Estimates, from a fitted model

# ML-estimated C_11 [GPa]; ML-estimated melting point T_m [K]; ML-estimated Young's modulus E [GPa]
F7 Fe1 Ho1 Se1 Ti1, 120 1200 67
Fm-3m Zn0.99Co0.01, 150 710 107
Mo$_{0.1}$Nb$_{0.9}$Co$_{2}$, 330 1700 276
C1 Nb8, 280 2200 171
Ga10 Mn4 Zr1, 180 1200 154
SbNi$_{2.2}$Mn$_{0.8}$, 150 1300 92
Fe8 La21 N12 Sn7, 120 1500 94
La2H5O5, 100 1000 70
As$_{0.9}$Sb$_{0.1}$, 120 840 71
B6 C5 Ho3 Pd6 Y1, 260 1800 154
HoTlPd$_{0.97}$Ca$_{0.03}$, 130 1400 83
europium fluorochloride (EuClF), 100 1300 68
NbTeV, 170 1800 107
As5 Si6, 80 1100 74
CsLuO2, 180 2000 125
Ta$_{0.23}$W$_{0.77}$, 470 3400 357
B2 Gd1 Ni2 Zr1, 260 1800 200
Ce1 Ga12 Ru4, 200 1400 164
C1 Ge1, 400 2000 368
Sr2GeO4, 140 2100 109
Zr$_{0.53}$W$_{0.47}$ (No. 229), 230 2600 152
Ag2 In2 Mo1 S6, 72 1100 49.0
Sn$_{1.3}$Ni$_{0.7}$, 160 1000 102
Ti$_{0.76}$Rh$_{0.24}$B$_{2}$, 580 2800 489